Estimates, from a fitted model

compound | ML-estimated lattice part of the thermal conductivity [W/(m K)]
TiAs2S, 6.4
Tl0.8Cs0.2InS2, 0.8
Ba2In5AgTe2Se12, 0.57
HfMnGe2Te7, 0.9
Ca3ZnGeSb4, 1.0
TiSiRh2, 7.0
Ca3GaSb3, 1.3
NbFeSn, 6.1